Estimates, from a fitted model

# ML-estimated melting point [K]; ML-estimated volume per atom [Å³]; ML-estimated formation enthalpy per atom [eV per atom]; ML-estimated bulk modulus B [GPa]; ML-estimated characteristic Debye temperature [kelvins]
Te1 Zn3 830, 21.7, -0.21, 47.2, 220
F9 Gd2 Sc1 1300, 13.63, -4.3, 80, 360
Ni3 Sb7 1100, 21.2, -0.21, 99, 260
Ca1 Tl2 960, 27.9, -0.36, 36.9, 160
YMo 1700, 22.3, 0.04, 92, 240
Ba3CrInO6 1900, 15.81, -2.7, 112, 340
tetrachlorostannane 290, 31.7, -1.1, 8.1, 130
Co1 Dy2 Mg1 S1 Te4 1400, 26.5, -1.2, 48.7, 200
Rb1 Zn2 580, 28.7, -0.04, 19.3, 150
Sr2AuI7 690, 41.1, -1.1, 16.1, 110
Cu3 Yb1 1100, 16.11, -0.16, 83, 240
AlGa7P8 1600, 20.3, -0.55, 87, 440
Rb2SnBr5.61I0.39 780, 35.1, -1.4, 12.4, 120
Cl7 Cs1 Tl2 540, 31.3, -1.1, 11.7, 120
Cd1 Pt1 (Pm-3m) 1500, 16.59, -0.38, 155, 230
Br5 H4 K1 (I4_1/a) 310, 24.9, -0.78, 9.7, 140
Pna21 AgNdSe2 1400, 25.1, -1.4, 57, 210
C1 N1 O1 Se1 (Pnma) 360, 17.77, 0.08, 9.7, 180
Ba1 Ca1 O6 Te2 1300, 17.69, -2.2, 39.0, 260
C1 F1 N1 (R3m) 190, 15.52, -0.33, 5.8, 180
copper antimony ditelluride 770, 27.3, -0.13, 37.7, 190
Cd1 Ge1 550, 21.7, 0.07, 56, 200
Cs1 Ga1 O2 1600, 18.28, -2.1, 69, 290
Co4 Re7 Sn2 Y2 Zr3 1900, 17.00, -0.35, 189, 280